Properties predicted by machine learning for known or invented materials

ML-r2SCAN gives Se₂TeZn₃ (space group Cc, #9) a static dielectric constant of 9.9. ML-HSE06 predicts that Al₁₆As₈P₇Sb (space group Pnma, #62) has a static dielectric constant of 10.2. ML-r2SCANh gives AsGaSZn (space group R3m, #160) a static dielectric constant of 10.4. ML-r2SCAN+rVV10 and HSE06 gives C₅H₄PdN₂O₅ (space group P2₁, #4) a static dielectric constant of 4.36. ML-r2SCAN gives Bi₂O₁₃Zr₅ (space group P2₁/c, #14) a static dielectric constant of 33.4. ML-r2SCAN+rVV10 gives Ag₂BaS₄Si (space group Pc, #7) a static dielectric constant of 10.8. ML-r2SCAN gives F₂S₃Th₂ (space group Ia3̄d, #230) a static dielectric constant of 19.6. ML-r2SCAN predicts that AsBeGeP (space group Cc, #9) has a static dielectric constant of 11.5.